Surrogate-model predictions

estimated HSE06 predicts that the Cl_C substitutional defect and interstitial N on neighbouring sites in 3C-SiC [F-43m] (remark: shallow levels aren't counted) has a transition level above valence band (+2/+1) of 1.74 eV. surrogate HSE06 gives Ti on Zr's site next to Y on Zr's site in Hf0.5Zr0.5O2 in hafnia's polar orthorhombic form, with Hf and Zr in alternate (001) planes (remark: shallow levels aren't counted) an energy of the +1/0 transition above the valence band top of 0.59 eV. ML-predicted HSE06 gives Sr on the Hf site next to interstitial Fe in monoclinic HfO2 (remark: shallow levels aren't counted) a +3/+2 ionization level above the VBM of 0.18 eV. ML-estimated HSE06 predicts that a nearest-neighbor pair of S substituting for N and Ag at a Ga site in wurtzite GaN (remark: shallow levels aren't counted) has a thermodynamic +1/0 level above the valence band of 0.43 eV. ML-predicted HSE06 predicts that B on Al's site next to Mg on Al's site in alpha-Al2O3 [R-3c] (remark: shallow levels aren't counted) has a thermodynamic -1/-3 level above the valence band of 7.73 eV. ML-estimated HSE06 predicts that Sn on Ga's site next to Sr on Ga's site in crystalline InGaZnO4, with Ga and Zn ordered in rows (remark: shallow levels aren't counted) has a (+2/+1) level measured from the valence band maximum of 0.14 eV. ML-estimated HSE06 gives a nearest-neighbor pair of a Zn atom at an interstitial site and substitutional C on the O sublattice in wurtzite ZnO [P63mc] (remark: shallow levels aren't counted) a thermodynamic +2/+1 level above the valence band of 0.71 eV. ML-estimated HSE06 gives Li on Si's site next to Sn on Si's site in β-Si3N4 (remark: shallow levels aren't counted) a -3/-5 charge-state transition energy above the VBM of 5.24 eV. surrogate HSE06 gives the As_Se-Zn_W pair in bulk 2H-WSe2 (remark: shallow levels aren't counted) a transition level above valence band (-1/-2) of 0.94 eV. surrogate HSE06 gives beryllium substituting for yttrium paired with a vacant yttrium site in cubic Y2O3 [Ia-3] (remark: shallow levels aren't counted) a -3/-4 charge-state transition energy above the VBM of 2.43 eV. ML-estimated HSE06 gives Y occupying one B site and substitutional B on the N site side by side in hexagonal BN (remark: shallow levels aren't counted) a +3/+2 thermodynamic level (from VBM) of 0.5 eV. estimated HSE06 gives a single C atom replacing Se paired with a single Zn vacancy at nearest-neighbour distance in zinc-blende ZnSe [F-43m] (remark: shallow levels aren't counted) a transition level above valence band (+2/0) of 0.47 eV. ML-predicted HSE06 gives P on the N sublattice paired with Si at a site normally held by Al at nearest-neighbour distance in wurtzite AlN (remark: shallow levels aren't counted) a transition level above valence band (+1/-1) of 5.18 eV. ML-predicted HSE06 gives the C_Si-Li_i pair in α-quartz SiO2 (remark: shallow levels aren't counted) a thermodynamic charge transition level (+1/0) from the valence band of 5.77 eV. ML-predicted HSE06 predicts that Zn on the Ga sublattice in the first coordination shell of one Ta atom in place of a host Ga atom in β-Ga2O3 (remark: shallow levels aren't counted) has a transition level above valence band (+2/+1) of 0.27 eV. estimated HSE06 predicts that Ag on Zr's site next to Sr on Zr's site in monoclinic ZrO2 (remark: shallow levels aren't counted) has a ε(-2/-3) referenced to the valence band edge of 1.66 eV.